Q: What does ML-HSE06+SOC give for the Al0.25Ga0.75As0.1875P0.8125/AlP heterojunction on a (001) GaAs0.375P0.625 substrate (remark: this method failed a lab check)?
A: The band offset CBM(second layer) − CBM(first layer) is -0.5 eV.

Q: What does ML-HSE06+SOC give for the AlAs/AlSb0.1875As0.8125 heterojunction on a (001) GaAs substrate (remark: this method failed a lab check)?
A: The band offset CBM(second layer) − CBM(first layer) is -0.1 eV.

Q: What does ML-HSE06+SOC give for the Al0.125In0.875As/AlSb heterojunction on a (001) AlAs0.4375Sb0.5625 substrate (remark: this method failed a lab check)?
A: The band offset CBM(second layer) − CBM(first layer) is 1.0 eV.

Q: What does ML-HSE06+SOC give for the In0.5625Ga0.4375As0.3125Sb0.6875/AlSb heterojunction on a (001) GaSb substrate (remark: this method failed a lab check)?
A: The band offset CBM(second layer) − CBM(first layer) is 0.9 eV.

Task: estimate the ML-HSE06+SOC result for Al0.4375Ga0.5625As0.9375Sb0.0625/AlAs0.75P0.25 on InP(001) (remark: this method failed a lab check).
Answer: band offset CBM(second layer) − CBM(first layer) -0.1 eV

Task: estimate the ML-HSE06+SOC result for the Ga0.75In0.25As/GaP0.0625As0.9375 heterojunction on a (001) Zn0.4375Cd0.5625S substrate (remark: this method failed a lab check).
Answer: band offset CBM(second layer) − CBM(first layer) 0.3 eV

Task: estimate the ML-HSE06+SOC result for the In0.125Al0.25Ga0.625N/GaN heterojunction on a (0001) GaN substrate (remark: this method failed a lab check).
Answer: band offset CBM(second layer) − CBM(first layer) 0.1 eV

Q: What does ML-HSE06+SOC give for the Al0.625Ga0.375As0.8125Sb0.1875/InP0.875As0.125 heterojunction on a (001) Al0.25Ga0.75As substrate (remark: this method failed a lab check)?
A: The band offset CBM(second layer) − CBM(first layer) is -0.5 eV.

Q: What does ML-HSE06+SOC give for the Al0.75In0.25As/Al0.75In0.25P heterojunction on a (001) GaAs substrate (remark: this method failed a lab check)?
A: The band offset CBM(second layer) − CBM(first layer) is -0.3 eV.

Task: estimate the ML-HSE06+SOC result for the ZnSe/Ga0.25In0.75P heterojunction on a (110) Ge substrate (remark: this method failed a lab check).
Answer: band offset CBM(second layer) − CBM(first layer) -0.1 eV

Task: estimate the ML-HSE06+SOC result for the Cd0.4375Zn0.5625Se/In0.125Ga0.875As0.6875Sb0.3125 heterojunction on a (110) InP substrate (remark: this method failed a lab check).
Answer: band offset CBM(second layer) − CBM(first layer) 0.0 eV

Task: estimate the ML-HSE06+SOC result for the Al0.4375In0.5625As/Al0.25In0.75P heterojunction on a (110) GaP substrate (remark: this method failed a lab check).
Answer: band offset CBM(second layer) − CBM(first layer) 0.2 eV

Task: estimate the ML-HSE06+SOC result for In0.0625Al0.9375As0.3125Sb0.6875/In0.125Al0.875As0.25Sb0.75 on GaSb(001) (remark: this method failed a lab check).
Answer: band offset CBM(second layer) − CBM(first layer) 0.1 eV

Q: What does ML-HSE06+SOC give for the Al0.5In0.5P/ZnTe0.0625Se0.9375 heterojunction on a (001) GaAs substrate (remark: this method failed a lab check)?
A: The band offset CBM(second layer) − CBM(first layer) is -0.1 eV.

Q: What does ML-HSE06+SOC give for the Ga0.625In0.375As/Ga0.125Al0.875As heterojunction on a (110) GaAs substrate (remark: this method failed a lab check)?
A: The band offset CBM(second layer) − CBM(first layer) is 0.4 eV.

Task: estimate the ML-HSE06+SOC result for the In0.8125Al0.125Ga0.0625As/Ga0.125Al0.875As heterojunction on a (110) Al0.25Ga0.75Sb substrate (remark: this method failed a lab check).
Answer: band offset CBM(second layer) − CBM(first layer) 0.6 eV